| compound | space group | system | functional | remark | result |
|---|---|---|---|---|---|
| LaSbS3 | P21/c, no. 14 | - | an ML model of an optimally tuned hybrid with spin-orbit coupling | - | estimated Eg 2.69 eV |
| TiV4O12 | P213, no. 198 | - | ML-r²SCAN | - | compression modulus 58 GPa |
| SrNi6Zn6 | Immm, no. 71 | (210)-oriented surface | ML-r²SCAN | - | hydrogen adsorption energy calculated with the r²SCAN functional -0.72 eV |
| SrNiP2O7 | P21/c, no. 14 | - | ML-r²SCAN+U | - | compression modulus 76 GPa |
| Ge0.17Sb0.14Te0.59Se0.1 glass | - | - | an ML model of a learned potential | - | specific mass 5.45 g/cm³ |
| Sn in hcp Co at 600 K | - | - | ML-r²SCAN | - | grain boundary segregation free energy -0.56 eV |
| ScIr on Ga2AsSb(110) | - | - | ML-r²SCAN | - | interface energy per unit area 0.46 J m-2 |
| Sb0.33Te0.67 glass | - | - | ML-r²SCAN+D3 | a learned potential made the glass | per-atom formation energy 0.01 eV per atom |